Estimates for ideal, clean interfaces

estimated r²SCAN+rVV10 run on R-3m KBiS2(10-14) on Fm-3m ZrO2(111) finished: interface separation energy = 0.5 J/m2
estimated r²SCAN+rVV10 run on CaGa2As2(11-20) grown on Ca4Bi2O(001) finished: interface separation energy = 0.6 J/m2
estimated r²SCAN+rVV10 run on ErAuSn(110) grown on NaI(100) finished: interface separation energy = 0.6 J/m2
estimated r²SCAN+rVV10 run on cubic TaN(100) grown on IrF3(01-12) (remark: this method failed a lab check: work of separation) finished: interface separation energy = 2.6 J/m2
estimated r²SCAN+rVV10 run on Fd-3m LiZn(110) on I4/mmm WSi2(101) finished: interface separation energy = 2.4 J/m2
estimated r²SCAN+rVV10 run on NbRu(110) grown on HgI2(001) (remark: this method failed a lab check: work of separation) finished: interface separation energy = 1.7 J/m2
estimated r²SCAN+rVV10 run on BaHI(001) grown on AgAlTe2(101) finished: interface separation energy = 0.2 J/m2
estimated r²SCAN+rVV10 run on Pm-3m Pd3Sn(111) on C2/c SnNb2O6(100) (remark: this method failed a lab check: work of separation) finished: interface separation energy = 1.1 J/m2
estimated r²SCAN+rVV10 run on Ta(100) grown on Nb5Ge3(110) finished: interface separation energy = 4.2 J/m2
estimated r²SCAN+rVV10 run on FeNi3(111) grown on NbIr(101) finished: interface separation energy = 4.6 J/m2
estimated r²SCAN+rVV10 run on LiAlGe(110) grown on CuAlS2(110) finished: interface separation energy = 0.7 J/m2
estimated r²SCAN+rVV10 run on ZrTe(10-10) grown on Mo3Ge(110) finished: interface separation energy = 2.2 J/m2
estimated r²SCAN+rVV10 run on PdCoO2(0001) grown on ThTe(110) finished: interface separation energy = 4.9 J/m2
estimated r²SCAN+rVV10 run on PdCoO2(0001) grown on YPd3(111) finished: interface separation energy = 4.2 J/m2
estimated r²SCAN+rVV10 run on YB6(110) grown on GaAs(110) (remark: this method failed a lab check: work of separation) finished: interface separation energy = 1.6 J/m2
estimated r²SCAN+rVV10 run on MgSe2(100) grown on BeO2H2(001) finished: interface separation energy = 0.9 J/m2